Learned estimates of DFT results for known or invented materials (not simulated directly):

Within ML-r2SCAN+rVV10 with HSE06 band edges, a tellurium-on-magnesium antisite in hexagonal MgTe [P6422] (remark: further charges may be stable) is found to have a (0/-) defect level above the top of the valence band of 1.5 eV.

the BP(110)/VNi2Ga interface was studied in ML-r²SCAN, where its interfacial energy equals 1.4 J/m².

HfMnNi4 [F-43m] was studied in ML-r²SCAN, where its resistivity ρ at 300 K equals 24 uOhm cm.

ZrNb2VAs3O14 [Pmma] was studied in ML-r2SCAN+U, where its G equals 52 GPa.